Surrogate-model predictions for real and hypothetical materials (not simulated directly)

We ran ML-r²SCAN and r²SCAN+rVV10 on LaSc2In3Se6 (C2/m) and found that its electronic contribution to the dielectric constant is 9.7.
When silver tetrathioarsenate (Ag₃AsS₄) (Pmn2₁) is calculated with ML-r²SCAN, the ε_elec from r2SCAN is 7.32.
We ran ML-r²SCAN0 on Cs₅GeO₃(NH)(NH₂) (Pc) and found that its electronic contribution to the dielectric constant is 2.83.
We ran ML-HSE06 on Ba3Hf2O7 (P2/c) and found that its electronic contribution to the dielectric constant is 3.87.
When Sr3Hf2O7 (I4/mmm) is calculated with ML-PBE0, the electronic contribution to the dielectric constant is 3.66.
When Cs₃VSe₄ (R3c) is calculated with ML-HSE06, the electronic contribution to the dielectric constant is 3.92.
When Tl₃BiF₆ (C2/m) is calculated with ML-r²SCAN0, the electronic contribution to the dielectric constant is 3.14.
We ran ML-r²SCAN on Ba₄SnSe₄S (C2/m) and found that its ε_elec from r2SCAN is 5.83.
We ran ML-r²SCAN on Cu₂CdSiSeS₃ (Cm) and found that its electronic contribution to the dielectric constant is 7.10.
We ran ML-r²SCAN on MgNb₂V₆O₂₁ (Pbcn) and found that its ε_elec from r2SCAN is 4.58.
We ran ML-HSE06 on Na₃CdMg₃GaF₁₄ (R3̄) and found that its electronic contribution to the dielectric constant is 1.96.
When silver bismuth diselenide (AgBiSe₂) (P3̄m1) is calculated with ML-r²SCAN, the electronic contribution to the dielectric constant is 18.7.
We ran ML-r²SCAN and r²SCAN+rVV10 on Ba₅Bi₂OTe (P4/mmm) and found that its electronic contribution to the dielectric constant is 7.96.
When Aurivillius-phase barium bismuth tantalate (I4/mmm) is calculated with ML-r²SCANh, the electronic contribution to the dielectric constant is 5.30.
When Bi₃Mo₄As₃Te₈ (Cc) is calculated with ML-r²SCAN and r²SCAN+rVV10, the electronic contribution to the dielectric constant is 20.0.
We ran ML-HSE06 on OAsS (P2₁/c) and found that its electronic contribution to the dielectric constant is 4.65.
When Na₃Cr(SH)₆ (R3̄c) is calculated with ML-HSE06, the electronic contribution to the dielectric constant is 3.48.
When CsK₂CuO₂ (I4/mmm) is calculated with ML-HSE06, the electronic contribution to the dielectric constant is 3.06.
We ran ML-HSE06, on the structure from r²SCAN+U on Mn3FeCr8O16 (Cm) and found that its electronic contribution to the dielectric constant is 4.57.
When HgIn₂Te₄ (I4̄m2) is calculated with ML-HSE06, the electronic contribution to the dielectric constant is 9.2.
When H3P5O9 (P-1) is calculated with ML-HSE06, on the structure from r²SCANh, the high-frequency dielectric constant (HSE06) is 2.54.
When KLaNb4O12 (R3m) is calculated with ML-HSE06, the electronic contribution to the dielectric constant is 4.88.
We ran ML-HSE06 on MgZnCl4 (Pbcn) and found that its electronic contribution to the dielectric constant is 2.87.
We ran ML-r²SCAN on Cs2Te3Pt4S3 (P1) and found that its ε_elec from r2SCAN is 7.78.